* SrTiO3/Ba0.5Ca0.5SnO3 on LaScO3(001): an ML model of a dielectric-dependent hybrid + SOC (remark: this method failed a lab check) hole barrier from the first layer into the second 1.05 eV
* β-Ga₂O₃/β-Al₀.₇₅In₀.₅Ga₀.₇₅O₃, pseudomorphic on β-Al₀.₅In₀.₂₅Ga₁.₂₅O₃(010): an ML model of a dielectric-dependent hybrid + SOC (remark: this method failed a lab check) hole barrier from the first layer into the second -0.04 eV
* Sr₀.₅Pb₀.₅TiO₃/BiLuO₃, pseudomorphic on K₀.₅Ag₀.₅Ta₀.₇₅Sb₀.₂₅O₃(001): an ML model of a dielectric-dependent hybrid + SOC (remark: this method failed a lab check) hole barrier from the first layer into the second -0.16 eV
* Ba₀.₅Sr₀.₅Ti₀.₅Ge₀.₅O₃/KTaO₃, pseudomorphic on SrTiO₃(001): an ML model of a dielectric-dependent hybrid + SOC (remark: this method failed a lab check) hole barrier from the first layer into the second 0.38 eV
* SrTi₀.₂₅Ge₀.₇₅O₃/AgNbO₃, pseudomorphic on K₀.₅Ag₀.₅TaO₃(001): an ML model of a dielectric-dependent hybrid + SOC (remark: this method failed a lab check) hole barrier from the first layer into the second -0.59 eV
* β-Al0.75In0.5Ga0.75O3/β-AlGaO3 on β-Ga2O3(−201): an ML model of a dielectric-dependent hybrid + SOC (remark: this method failed a lab check) hole barrier from the first layer into the second 0.49 eV
* LaLuO₃/KNbO₃, pseudomorphic on LaLuO₃(001): an ML model of a dielectric-dependent hybrid + SOC (remark: this method failed a lab check) hole barrier from the first layer into the second -0.09 eV
* SrTiO₃/BiIn₀.₂₅Lu₀.₇₅O₃, pseudomorphic on NdGaO₃(001): an ML model of a dielectric-dependent hybrid + SOC (remark: this method failed a lab check) hole barrier from the first layer into the second -1.01 eV
* YGaO₃/SrSnO₃, pseudomorphic on Ba₀.₅Sr₀.₅Sn₀.₂₅Ge₀.₇₅O₃(001): an ML model of a dielectric-dependent hybrid + SOC (remark: this method failed a lab check) hole barrier from the first layer into the second 0.66 eV
* LaScO₃/NaTa₀.₅Sb₀.₅O₃, pseudomorphic on PbTiO₃(001): an ML model of a dielectric-dependent hybrid + SOC (remark: this method failed a lab check) hole barrier from the first layer into the second 0.55 eV
* K₀.₅Na₀.₅TaO₃/CaSnO₃, pseudomorphic on PbSnO₃(001): an ML model of a dielectric-dependent hybrid + SOC (remark: this method failed a lab check) hole barrier from the first layer into the second 0.66 eV
* BaTiO₃/Sr₀.₅Pb₀.₅TiO₃, pseudomorphic on KTaO₃(001): an ML model of a dielectric-dependent hybrid + SOC (remark: this method failed a lab check) hole barrier from the first layer into the second -0.73 eV
* KTa₀.₅Sb₀.₅O₃/PbHfO₃, pseudomorphic on PbTiO₃(001): an ML model of a dielectric-dependent hybrid + SOC (remark: this method failed a lab check) hole barrier from the first layer into the second -1.40 eV
* SrZr₀.₅Ti₀.₅O₃/CaZr₀.₇₅Ti₀.₂₅O₃, pseudomorphic on La₀.₅Bi₀.₅Ga₀.₂₅Sc₀.₇₅O₃(001): an ML model of a dielectric-dependent hybrid + SOC (remark: this method failed a lab check) hole barrier from the first layer into the second 0.15 eV
* Na₀.₅Ag₀.₅NbO₃/KTaO₃, pseudomorphic on KTaO₃(001): an ML model of a dielectric-dependent hybrid + SOC (remark: this method failed a lab check) hole barrier from the first layer into the second 0.70 eV
* β-Al0.75In0.25GaO3/β-AlGaO3 on β-Al1.25Ga0.75O3(010): an ML model of a dielectric-dependent hybrid + SOC (remark: this method failed a lab check) hole barrier from the first layer into the second 0.08 eV